# A fitted model's guesses for known or invented materials

K<sub>2</sub>Sr<sub>3</sub>Mn<sub>2</sub>(P<sub>2</sub>O<sub>7</sub>)<sub>3</sub> (No. 4) | ML-r2SCAN | hole Fröhlich parameter α<sub>h</sub> 16.9
Pd5Cu4Rh9 (P4/mmm) | ML-r2SCAN | net magnetic moment μ 0.054 μB/atom
Ti<sub>3</sub>O<sub>3</sub>N<sub>2</sub> (No. 36) | ML-r2SCAN | longitudinal piezoelectric g constant maximised over direction 11 mV m/N
HfTiW<sub>2</sub> (No. 225) | ML-r2SCAN | Young's modulus E 132 GPa
Nb<sub>3</sub>Sb<sub>4</sub>AuSO<sub>13</sub> (No. 10) | ML-r2SCAN+rVV10 | Debye characteristic temperature from the first moment of the phonon spectrum 637 K
SrLa<sub>2</sub>Cu<sub>3</sub> (No. 164) | ML-r2SCAN | resistivity–mean free path product (ρλ) 16.6 ×10⁻¹⁶ Ω m²
Ti<sub>8</sub>ScRh<sub>3</sub> (No. 123) | ML-r2SCAN | ε<sub>1</sub> at 633 nm -1.8
Mo6Ga2Al (C2/m) | ML-r2SCAN | energetic preference for ferromagnetism over the lowest-lying alternative ordering -1 meV per magnetic atom